Machine-learning estimates, not calculations

When Pnma LaRhO3(001) on P4/nmm SnO(001) is calculated with ML-estimated r2SCAN+rVV10, the work of separation is 1.1 J m⁻². When Au(111) on Hf-ended SrHfO3(010) (orthorhombic perovskite structure) is calculated with ML-estimated r2SCAN+rVV10 (remark: this method failed a lab check: a work of adhesion's change between two substrates), the work of separation is 1 J m⁻². We ran ML-estimated r2SCAN+rVV10 on a film of Bi (0001) on W5Si3 (101) (remark: this method has passed no lab check, and failed one on pairs that react) and found that its work of separation is 1.5 J m⁻². We ran ML-estimated r2SCAN+rVV10 on Im-3m Cs(110) on P6/mmm YSi2(10-10) and found that its work of separation is 0.8 J m⁻².